Estimated by a model fitted to DFT

When the C-on-Si substitution with interstitial C as its nearest neighbour in β-Si3N4 is calculated with estimated HSE06 (remark: shallow levels aren't counted), the -1/-2 level below the conduction band minimum is 1.98 eV. When a complex of Al on the Zr site and substitutional Ta on the Zr sublattice in monoclinic ZrO2 (space group P21/c) is calculated with ML-predicted HSE06 (remark: shallow levels aren't counted), the energy of the 0/-1 transition below the conduction band bottom is 0.39 eV.